Estimates, from a fitted model

Columns: ML-estimated room-temperature thermal conductivity [W/(m K)]; ML-estimated volume per atom [Å³/atom]; ML-estimated formation enthalpy [eV per atom]
InP0.99Sb0.01 is 33.6 25 -0.35
Si3As4 is 9.1 22 -0.12
CsSn2Te2F13 is 0.97 17.9 -2.3
BiSb0.98Ga0.02Te3 is 1.04 33 -0.14
Zr5.82Ge0.4Mn0.73Te2.05 is 4.91 21 -0.71
Al2Cr3F30K6 is 1.22 14.6 -2.8
Ca1.008Mg0.984Fe0.005Mn0.0009Cd0.0021C2O6 is 5.6 10.6 -2.4
SrClPbLaS3 is 0.86 26 -2.0